Surrogate-model predictions

formula	case	method	remark	result
tetragonal SrTiO3	complex of the Mo_Ti substitutional defect and Li at an interstitial site at nearest-neighbour separation	ML-predicted HSE06	-	binding energy (positive if they attract) (Mo_Ti(0) + Li_i(+1) → Mo_Ti–Li_i(+1)) -0.04 eV
zinc-blende GaAs	F on As's site next to interstitial O	surrogate HSE06	shallow levels aren't counted	charge transition level (+2/0) below the conduction band minimum 0.71 eV